# Values estimated by a neural network for known or invented materials

crystal & functional & remark & result \\
\hline
amorphous Si84La16 oxynitride with 21% N & ML-HSE06 & a learned potential made the glass & estimated bandgap with tail states 4.67 eV \\
amorphous Si81Ta13Al6 oxide & ML-r²SCAN & a learned potential made the glass & estimated bandgap with tail states 4.11 eV \\
amorphous Si91Ti6Ta3 oxynitride with 12% N & ML-HSE06 & a learned potential made the glass & estimated bandgap with tail states 3.79 eV \\
amorphous Si74Ta15Ti11 oxynitride with 39% N & ML-HSE06 & a learned potential made the glass & estimated bandgap with tail states 3.08 eV \\
amorphous Mg59Ta32Ti7Si2 oxide & ML-HSE06 & a learned potential made the glass & estimated bandgap with tail states 4.75 eV \\
a-Si$_{32}$Ga$_{9}$Sb$_{59}$ & ML-HSE06 & a learned potential made the glass & estimated electronic band gap ignoring tail states 1.44 eV \\
a-As$_{40}$Sb$_{16}$Te$_{22}$S$_{22}$ & ML-HSE06 & a learned potential made the glass & estimated electronic band gap ignoring tail states 1.65 eV \\
a-As$_{19}$Si$_{13}$Ga$_{13}$S$_{52}$Se$_{3}$ & ML-r2SCAN+D3 & a learned potential made the glass & estimated electronic band gap ignoring tail states 2.07 eV \\
a-Si$_{0.86}$Sc$_{0.1}$Y$_{0.04}$O$_{1.707}$N$_{0.148}$ & ML-r²SCAN & a learned potential made the glass & estimated bandgap with tail states 3.91 eV \\
a-Sb$_{24}$Ge$_{11}$Te$_{29}$Se$_{36}$ & ML-r2SCAN+D3 & a learned potential made the glass & estimated electronic band gap ignoring tail states 1.27 eV \\
amorphous 47.1SrO-46SiO$_{2}$-7Y$_{2}$O$_{3}$ (mol%) & ML-HSE06 & a learned potential made the glass & estimated bandgap with tail states 5.27 eV \\
a-Si$_{0.76}$Al$_{0.24}$O$_{1.586}$N$_{0.196}$ & ML-r²SCAN & a learned potential made the glass & estimated bandgap with tail states 4.20 eV \\